{"compound": "SrZn2MoN4", "space_group": "I-42m", "method": "ML-r²SCAN", "density of states effective mass of holes [m_e]": 1.9}
{"compound": "Ag10Zn4SnGe5S20", "space_group": "C2, #5", "method": "ML-r²SCAN", "density of states effective mass of holes [m_e]": 2.1}